ML estimates for possibly hypothetical materials.

Formula, Space group, System, Method, Remark, Result
Cs2NbI2Cl4, I4/mmm, -, ML-r2SCAN+rVV10, -, mean electron effective mass 2.54 electron masses
glassy Zr0.44Hf0.28La0.28O1.86, -, -, ML-r2SCAN with HSE06's shift, a learned potential made the glass; this method failed a lab check, predicted Tauc gap 5.25 eV
Zn2Sn3O8, P63mc, evaluated at temperature T = 300 K, ML-DFT (r2SCAN), -, isotopically pure lattice thermal conductivity 8.7 W/(m K)
ScP/SiGe(001) stack, -, -, ML-DFT (r2SCAN), -, interface energy 1.14 J/m²
"In0.875Ga0.125As0.8125P0.1875/MgS0.4375Se0.1875Te0.375 heterojunction, coherently strained to (001)-oriented InAs0.9375P0.0625", -, -, ML-HSE06 + SOC, this method failed a lab check, hole barrier from the first layer into the second 0.97 eV
Ti4Zn2O, Fd-3m, -, ML-DFT (r2SCAN), -, formation energy -0.97 eV per atom
Pt, -, dilute-limit Sn incorporation, ML-DFT (r2SCAN), -, heat of solution from its element -1.45 eV
KTaO3/Sr0.5Pb0.5Zr0.75Ti0.25O3 on SrTiO3(001), -, -, an ML model of a dielectric-dependent hybrid + SOC, this method failed a lab check, hole barrier from the first layer into the second -1.27 eV
(001) SrPt2GaAl surface, I-4m2, -, ML-DFT (r2SCAN), -, surface energy 1.11 J/m²
glassy Se0.56Si0.17S0.1As0.09Ge0.08, -, -, ML-r2SCAN+D3, a learned potential made the glass, formation energy -0.28 eV/atom
Ba3BiRu2O9, C2/c, (001) surface, ML-DFT (r2SCAN), -, ionization potential 3.23 eV
FeSbS, Pnma, "neutral S vacancy, S-rich conditions", ML-DFT (r2SCAN), -, formation energy 3.18 eV
Co, Fm-3m, dilute Si solute, ML-DFT (r2SCAN), -, heat of solution from its element -1.11 eV
K3LiTaAsP2O12, C2221, -, ML-DFT (r2SCAN), -, electronic permittivity 2.64
LuBO3, Pna21, -, ML-DFT (r2SCAN), without LO-TO splitting, highest zone-center phonon frequency 1375 cm⁻¹
CdGa2Te4, I-4, -, ML-G0W0 with spin-orbit coupling, -, predicted band gap 1.96 eV
AlIn2GaCo4O12, P21/m, -, ML-r2SCAN+U, without LO-TO splitting, highest zone-center phonon frequency 778 cm⁻¹
Mo2B/GaAs(001) stack, -, -, ML-r2SCAN with HSE06 band edges, this method failed a lab check, electron barrier 0.63 eV
(001) Ce2O2Se surface, I4/mmm, from the bulk band edges, ML-DFT (r2SCAN), -, ionization potential 4.34 eV
Rh2P(110) [Fm-3m] contact to MgO(100) [Fm-3m], -, -, ML-r2SCAN+rVV10 with HSE06 band edges, this method failed a lab check, electron barrier 3.88 eV
Nb2Cl3O2F3, C2, "(20-1) surface, from the bulk band edges", ML-r2SCAN+rVV10, -, ionization potential 8.76 eV
"ZnCdSe (68.75% Zn)/Zn0.5625Mg0.4375S0.1875Se0.8125 heterojunction, coherently strained to (001)-oriented MgS0.4375Se0.5625", -, -, ML-HSE06 + SOC, this method failed a lab check, electron barrier from the first layer into the second 0.49 eV
BaSb2B2O7, R32, Sn-for-Sb substitution, ML-hybrid DFT (HSE06), further charges may be stable, transition level above valence band (+1/0) 1.02 eV
amorphous Si0.6Zr0.4O1.71N0.19/GaN, -, -, ML-r2SCAN with hybrid band edges, a learned potential made the glass; this method failed a lab check, electron barrier 2.56 eV